Estimated by a model fitted to DFT

P4/mmm CoPt(100) on Pm-3m RbGeI3(110); estimated r2SCAN+rVV10 (remark: this method failed a lab check: work of separation); ideal work of separation (W_sep): 1.57 J/m2
cubic KBr(110)/orthorhombic AlTaO4(010); estimated r2SCAN+rVV10; ideal work of separation (W_sep): 0.53 J/m2
orthorhombic YSi(010)/cubic Co2MnGa(110); estimated r2SCAN+rVV10; ideal work of separation (W_sep): 2.71 J/m2
cubic Ir2P(111)/cubic Li2S(110); estimated r2SCAN+rVV10 (remark: this method failed a lab check: work of separation); ideal work of separation (W_sep): 1.18 J/m2